Estimates from a network trained on simulations for known or invented materials (not simulated directly):

| Crystal | Symmetry | Case | Theory | Remark | Result |
|---|---|---|---|---|---|
| non-crystalline SiMgOxNy (Si:Mg = 89:11, O:N = 50:50) | - | - | ML-r²SCAN+rVV10 | a learned potential made the glass | density 2.78 g/cm³ |
| amorphous Y50Si30Mo20 oxide | - | - | ML-r²SCAN+rVV10 | a learned potential made the glass | density 4.60 g/cm³ |
| La2 P6 Pd6 Se1 | Immm | point defect V_La (q = 0), under lanthanum-rich conditions | ML-r²SCAN | - | formation energy 4.87 eV |
| lithium phosphide (0001) (P6_3/mmc)/NdMg2(100) (Fd-3m) | - | - | ML-r²SCAN+rVV10 | this method failed a lab check | work of separation 1.17 J/m² |
| chromium diphosphide/Ga2AsSb(001) interface | - | - | ML-r²SCAN | - | interface energy 1.25 J/m² |
| Ca15Ta7Mn4Fe7O47 | Fm-3m | - | ML-r²SCAN+U and HSE06 | - | static dielectric constant 29.1 |
| thallium(0001) deposited on vanadium nitride (001) | - | - | ML-r²SCAN+rVV10 | this method failed a lab check | work of separation 0.89 J/m² |
| Pt3Te26 (platinum telluride) | P-6m2 | - | ML-r²SCAN | - | shear modulus 13.2 GPa |